* orthorhombic HgSrBa3O5 (Immm), (001) surface plane: ML-r²SCAN ionization energy 2.9 eV
* TiTcO4 (C2/m), (100) surface: ML-r²SCAN ionization energy 6.3 eV
* trigonal Cd4Sb2O9 (P-3c1), (0001) surface plane: ML-r²SCAN ionization energy 5.9 eV
* orthorhombic ZnCN2 (Cmc21), (110) surface plane: ML-r²SCAN ionization energy 6.1 eV
* cubic InScRb2F6 (Fm-3m), (111) surface plane: ML-r²SCAN ionization energy 4.9 eV
* triclinic Ga2Tb3Rb9Cs3F27 (P1), (01-1) surface plane: ML-r²SCAN (remark: 4f levels left out) ionization energy 6.4 eV
* rhombohedral Cu2Fe2ZrMg2O7 (R-3m), (11-20) surface plane: ML-r²SCAN ionization energy 3.6 eV
* CsSn7P15 (R3m), (11-20) surface: ML-r2SCAN+rVV10 ionization energy 4.7 eV